compound, symmetry, case, functional, remark, E_vac − E_VBM [eV]
MgZrN2, P63/mmc, "(0001) surface, from the bulk band edges", ML-r2SCAN, -, 3.0
SrCa2Br3F3, C2, "(11-1) surface, from the bulk band edges", ML-HSE06, -, 7.6
BaSrCrF₇ (barium strontium chromium fluoride), No. 13, "(001) slab, from the bulk band edges", ML-HSE06, -, 7.0
In₆VO₇F₂₁, No. 43, "(110) slab, from the bulk band edges", ML-r2SCAN+rVV10, -, 8.7
Zn₄CdSe₄Te, No. 146, "(011̄5) slab, from the bulk band edges", ML-r2SCAN, -, 5.7
TiNbO₄ (titanium niobium oxide), No. 30, "(010) slab, from the bulk band edges", ML-r2SCAN+U, -, 4.8
Tb₃InSe₆ (terbium indium selenide), No. 58, "(010) slab, from the bulk band edges", ML-HSE06, 4f levels left out, 6.0
NH4(HF)3F, R3c, "(01-15) surface, from the bulk band edges", ML-HSE06, -, 10.2
Ni₂OF₂, No. 12, "(100) slab, from the bulk band edges", ML-r2SCAN+rVV10, -, 6.3
InTiBr3, P-1, "(011) surface, from the bulk band edges", ML-r2SCAN+U+rVV10, -, 5.1
La₂B₄O₉, No. 2, "(010) slab, from the bulk band edges", ML-r2SCAN, -, 6.8
SrBi₂Se₄ (strontium bismuth selenide), No. 63, "(130) slab, from the bulk band edges", ML-HSE06, -, 5.0
ZrGeH₄C₁₀O₁₀, No. 119, "(310) slab, from the bulk band edges", ML-HSE06, -, 7.5
Sr4MoWO10, R3m, "(10-11) surface, from the bulk band edges", ML-r2SCAN, -, 5.6
CuBiS₂ (copper bismuth sulfide), No. 166, "(101̄4) slab, from the bulk band edges", ML-r2SCAN, -, 4.7
HgSrAs₂O₇, No. 2, "(11̄0) slab, from the bulk band edges", ML-HSE06, -, 7.9
MgCdSb₂ (magnesium cadmium antimonide), No. 19, "(011) slab, from the bulk band edges", ML-r2SCAN, -, 4.7
Pb₇PtTi₁₆O₄₀ (lead platinum titanium oxide), No. 38, "(100) slab, from the bulk band edges", ML-r2SCAN, -, 4.9
CrSnNbO6, P42nm, "(110) surface, from the bulk band edges", ML-HSE06, -, 8.2
β-SnCsI₃, -, "(100) slab, from the bulk band edges", ML-HSE06, -, 4.6
SrTe (strontium telluride), No. 225, "(100) slab, from the bulk band edges", ML-HSE06, -, 4.9
MnWO₄ (manganese tungsten oxide), No. 198, "(100) slab, from the bulk band edges", ML-HSE06, -, 7.5
Pb₂Ta₂O₇ (lead tantalum oxide), No. 15, "(150) slab, from the bulk band edges", ML-r2SCAN+rVV10, -, 6.2
Ca2MnO4, Pbam, "(201) surface, from the bulk band edges", ML-HSE06, -, 5.6